Estimates from a network trained on simulations (not first-principles results)

crystal, symmetry, method, resistivity times mean free path along worst axis [×10⁻¹⁶ Ω m²]
LiHfTe4, P2/m, ML-r²SCAN+rVV10, 95
Au1 Co4 Fe3 Hf5 Ti2, "P4/mmm, tetragonal", ML-r²SCAN, 35
Pd1 Se4 Ti1, "P2/m, monoclinic", ML-r²SCAN+rVV10, 148
ordered YGe0.5Si1.5, "P6/mmm, hexagonal", ML-r²SCAN, 15
Cr2 Cu3 Mn1 V2, "C2/c, monoclinic", ML-r²SCAN, 37
Ru2 Y5 Zn1, "I4/mcm, tetragonal", ML-r²SCAN, 29
Ir3 La1 Si2, "P6/mmm, hexagonal", ML-r²SCAN, 35
Au2 Ga8 Pt1, "C2/m, monoclinic", ML-r²SCAN, 19
C3 Cr17 Pr2, "R-3m, rhombohedral", ML-r²SCAN, 97
Ge1 Ru4 Sn1 Ta2, "P-3m1, trigonal", ML-r²SCAN, 26
Hf4 La3 Zr1, "Pmm2, orthorhombic", ML-r²SCAN, 33
Mg1 Sb9 Sc1 Zr1, "Cmmm, orthorhombic", ML-r²SCAN, 34
Ag1 As4 Ba8 Ni1 Sr8, "R3m, rhombohedral", ML-r²SCAN, 177
LuZn, P4/mmm, ML-r²SCAN, 13
La2Sr2Ge, I4/mmm, ML-r²SCAN, 79
Al2 Ir2 Si1, "P-3m1, trigonal", ML-r²SCAN, 13
Ag1 Co1 Ni1 Se4, "Imma, orthorhombic", ML-r²SCAN, 54
Al5 Cu6, "P-1, triclinic", ML-r²SCAN, 15
Ag5 F1 Se2, "Cm, monoclinic", ML-r²SCAN, 210
C2 Cr2 Ge2 In1 Mo4, "P3m1, trigonal", ML-r²SCAN, 65
Co1 Cu2 Sr2 Y1, "Ibam, orthorhombic", ML-r²SCAN, 53
Ni2 Pd4 Y1 Zr1, "P-6m2, hexagonal", ML-r²SCAN, 24
Ce2 In1 Pt2, "P4/mbm, tetragonal", ML-r²SCAN, 21
Al1 Ca1 Sb1, "P63/mmc, hexagonal", ML-r²SCAN, 224
Ba1 Ca2 Mn1, "P4mm, tetragonal", ML-r²SCAN, 63
Al2 Hf1 Ir3, "P4/mmm, tetragonal", ML-r²SCAN, 14
Cu6 Ga5, "P-1, triclinic", ML-r²SCAN, 14
Au2 Sb3 Sr3, "P63/mmc, hexagonal", ML-r²SCAN+rVV10, 395
Al4 Si3 Sr2 Zn1, "P-3m1, trigonal", ML-r²SCAN, 127
Ga3Pd2N, Cmmm, ML-r²SCAN, 22
Mn3 Mo1 Pd2 Ta2, "P3m1, trigonal", ML-r²SCAN, 34
Ag6 In2 Mg3, "C2/m, monoclinic", ML-r²SCAN, 17